Machine-learning estimates, not calculations

We ran ML-estimated r²SCAN+rVV10 on cubic TiN(100) grown on orthorhombic CoGe2(111) and found that its separation work is 1.26 J/m².

When Fd-3m LaNi2(110) on Imm2 Cu2GeTe3(010) is calculated with ML-estimated r²SCAN+rVV10, the separation work is 2.39 J/m².

We ran ML-estimated r²SCAN+rVV10 on P4mm PbTiO3(100) on Fm-3m NaBr(110) and found that its separation work is 0.77 J/m².

We ran ML-estimated r²SCAN+rVV10 on Ima2 Sr2In2O5(100) on Ima2 Ba2In2O5(100) and found that its separation work is 4.5 J/m².

We ran ML-estimated r²SCAN+rVV10 on P4/mmm PdHg(111) on Fm-3m ThSe(100) and found that its separation work is 2.16 J/m².

When trigonal Ta2C(01-11) grown on cubic ZrIr3(100) is calculated with ML-estimated r²SCAN+rVV10, the separation work is 5.92 J/m².

When hexagonal MoSe2(0001) grown on cubic KMgF3(100) is calculated with ML-estimated r²SCAN+rVV10, the separation work is 0.36 J/m².

We ran ML-estimated r²SCAN+rVV10 on tetragonal CuAu(110) grown on hexagonal PtSn(10-10) and found that its separation work is 1.89 J/m².

When tetragonal BaHCl(001) grown on trigonal SnS2(0001) is calculated with ML-estimated r²SCAN+rVV10, the separation work is 0.29 J/m².

When F-43m BeSe(100) on Fd-3m C(110) is calculated with ML-estimated r²SCAN+rVV10, the separation work is 1 J/m².

When hexagonal MoN(11-20) grown on orthorhombic Ta3N5(110) is calculated with ML-estimated r²SCAN+rVV10 (remark: this method failed a lab check: work of separation), the separation work is 2.62 J/m².

We ran ML-estimated r²SCAN+rVV10 on hexagonal Ti(0001) grown on monoclinic BaO2H2(001) (remark: this method failed a lab check: work of separation) and found that its separation work is 1.39 J/m².